Task: estimate the ML-r2SCAN result for Lu2O2Se in P-3m1.
Answer: effective mass of holes 0.7 m_0

Task: estimate the ML-r2SCAN result for Na2HfSeO2 in C2/m.
Answer: effective mass of holes 1.2 m_0

Task: estimate the ML-r²SCAN+U result for Ca2IrPdO6 in R3.
Answer: effective mass of holes 3 m_0

Task: estimate the ML-r²SCAN+rVV10 result for K2CdO(O2) in P213.
Answer: effective mass of holes 11 m_0

Q: What does ML-r2SCAN give for Gd2LuYSi2O10 in P-1?
A: The effective mass of holes is 6 m_0.

Task: estimate the ML-r2SCAN result for Zr2PtNpO6 in C2/m.
Answer: effective mass of holes 4 m_0

Q: What does ML-r²SCAN+rVV10 give for Mg3Zn16CdO20 in Cm?
A: The effective mass of holes is 2.3 m_0.

Task: estimate the ML-r²SCAN+U result for Rb2MgCoF6 in Fm-3m.
Answer: effective mass of holes 24 m_0